| crystal | symmetry | case | theory | remark | result |
|---|---|---|---|---|---|
| Pb(111) on HfSiO4(100) (zircon structure) | - | - | ML-r²SCAN+rVV10 with HSE06 band edges | - | electron barrier 2.3 eV |
| interface between crystalline Ba<sub>3</sub>AlC<sub>4</sub> and HfO<sub>2</sub>, with 4.5 O/nm² at the interface | - | - | ML-r²SCAN | a learned potential made the glass; this method failed a lab check | effective work function 3.5 eV |
| rock salt-structured TiC(001) covered by Ca(111) | - | - | ML-r²SCAN+rVV10 | this method failed a lab check | work of separation 1.7 J/m² |
| junction between Zn<sub>0.4375</sub>Mg<sub>0.5625</sub>S<sub>0.5625</sub>Te<sub>0.4375</sub> and In<sub>0.375</sub>Al<sub>0.625</sub>As<sub>0.75</sub>Sb<sub>0.25</sub>, coherently strained to (110)-oriented InP | - | - | ML-HSE06 with spin–orbit coupling | this method failed a lab check | electron barrier from the first layer into the second -0.1 eV |
| non-crystalline Si<sub>8</sub>C<sub>81</sub>O<sub>3</sub>H<sub>8</sub> (mass density 2.503 g cm⁻³) | - | - | ML-r²SCAN+rVV10 | a learned potential made the glass | Young's modulus 282 GPa |
| AlAs0.5P0.5/CdSe on GaAs(110) | - | - | ML-HSE06 with spin–orbit coupling | this method failed a lab check | hole barrier from the first layer into the second 0.0 eV |
| BiAl2S4 | P4/nnc | - | ML-r²SCAN+rVV10 | - | predicted band gap 2.9 eV |
| Zn2InVN4 | I-42m | (102) surface | ML-r²SCAN+rVV10 | - | ionization energy 5.2 eV |
| AuCd<sub>3</sub>F<sub>7</sub>·4H<sub>2</sub>O | #11 | - | ML-r²SCAN+rVV10 | - | mean electron mass 1.2 m_e |
| Ti2Pt2SnSi | Pm | Ir on Si's site | ML-r²SCAN with HSE06 band edges | further charges may be stable | transition level above valence band (+1/0) 0.6 eV |
| KIn4S5Cl | P21/m | interstitial Na | an ML model of the study of a defect (r²SCAN, against HSE06's band edges) | further charges may be stable | defect's formation energy in mid-gap, under the growth that favours it 0.5 eV |
| BaSiAg<sub>4</sub>Sb<sub>4</sub>Pd<sub>3</sub>O<sub>17</sub> | #129 | - | ML-r²SCAN | - | plasma frequency 0.8 eV |
| non-crystalline Si<sub>63</sub>Se<sub>37</sub> | - | - | ML-HSE | a learned potential made the glass | predicted gap without tail states 2.2 eV |
| K2Ba14Ge3Te9 | P1 | - | ML-r²SCAN+rVV10 | - | energy of formation -1.5 eV/atom |
| ZrRu/3C-SiC(100) interface | - | - | ML-r²SCAN | - | interface energy 1.6 J/m² |
| CaBa<sub>2</sub>TeO<sub>6</sub> | #225 | Eu<sub>Ca</sub> center | ML-r²SCAN with HSE06 band edges | further charges may be stable | transition level above valence band (+1/0) 3.3 eV |
| amorphous Co42B24P19Fe15 | - | - | ML-r²SCAN | a learned potential made the glass | formation energy -0.1 eV/atom |
| Al<sub>3</sub>CuAs<sub>2</sub>Te<sub>2</sub> | #115 | V<sub>As</sub> center | ML-HSE | further charges may be stable | transition level above valence band (+1/0) 0.6 eV |
| zinc chromium cobalt oxide Zn<sub>7</sub>CrCoO<sub>7</sub> | #46 | neutral V<sub>Zn</sub> center, at the Zn-rich extreme | ML-r²SCAN | - | defect formation energy 1.0 eV |
| magnesium lanthanum chromium sulfide Mg<sub>2</sub>LaCr<sub>3</sub>S<sub>8</sub> | #166 | T = 300 K | ML-r²SCAN | - | isotopically pure lattice thermal conductivity 9 W/(m K) |
| TaZrSi<sub>2</sub>PS | #129 | - | ML-r²SCAN | - | bulk modulus 152 GPa |
| Fe-Li compound FeLi<sub>7</sub> | #139 | (114) surface | ML-RPBE | - | adsorption energy of C by RPBE 2.4 eV |
| rutile-structured RuO<sub>2</sub>(110) covered by CoAl(110) | - | - | ML-r²SCAN+rVV10 | this method failed a lab check | work of separation 2.8 J/m² |
| amorphous Nb91Al9 oxide | - | - | ML-r²SCAN with HSE06's shift | a learned potential made the glass; this method failed a lab check | predicted Tauc gap 4.2 eV |